Estimates for ideal, clean interfaces

[ML-estimated r2SCAN+rVV10] V(110) on CdF2(111) (fluorite structure) (remark: this method failed a lab check: a work of adhesion's change between two substrates): work of separation = 2.3 J m⁻²
[ML-estimated r2SCAN+rVV10] La(111)–NiSi2(111) interface (remark: this method has passed no lab check, and failed one on pairs that react): work of separation = 2.8 J m⁻²
[ML-estimated r2SCAN+rVV10] MgAg(110) on top of NiAl(110): work of separation = 2.4 J m⁻²
[ML-estimated r2SCAN+rVV10] Ni3Sn4(20-1) on top of Ta(111): work of separation = 3.6 J m⁻²
[ML-estimated r2SCAN+rVV10] TiSi2(010) [Fddd] on top of KLaTe2(01-12) (remark: this method failed a lab check: work of separation): work of separation = 1.1 J m⁻²
[ML-estimated r2SCAN+rVV10] Rh(111) on top of hexagonal GaN(10-10) (remark: this method failed a lab check: work of separation): work of separation = 2.6 J m⁻²
[ML-estimated r2SCAN+rVV10] ErMg(100) on top of FePt(001): work of separation = 4 J m⁻²
[ML-estimated r2SCAN+rVV10] Fd-3m ZrMo2(111) on Fm-3m KH(100) (remark: this method failed a lab check: work of separation): work of separation = 1.2 J m⁻²
[ML-estimated r2SCAN+rVV10] HfGe2(001) on top of YRh2(100): work of separation = 3.3 J m⁻²
[ML-estimated r2SCAN+rVV10] MgF2(110) on top of RuSb2(010): work of separation = 0.4 J m⁻²
[ML-estimated r2SCAN+rVV10] Pm-3m ZrRh3(100) on Fd-3m YPt2(100): work of separation = 4 J m⁻²
[ML-estimated r2SCAN+rVV10] ZrIr3(100) on top of Ho(10-10): work of separation = 4.9 J m⁻²
[ML-estimated r2SCAN+rVV10] Pt2Ge(10-10) on top of CaO(100) (remark: this method failed a lab check: work of separation): work of separation = 1.1 J m⁻²
[ML-estimated r2SCAN+rVV10] HfMo2(100) on top of BiGaO3(001) (remark: this method failed a lab check: work of separation): work of separation = 3.2 J m⁻²
[ML-estimated r2SCAN+rVV10] Ni2Ge(001) on top of LiAlGe(110) (remark: this method failed a lab check: work of separation): work of separation = 2.4 J m⁻²
[ML-estimated r2SCAN+rVV10] Hf3Te2(001) on top of c-BN(110) (remark: this method failed a lab check: work of separation): work of separation = 0.4 J m⁻²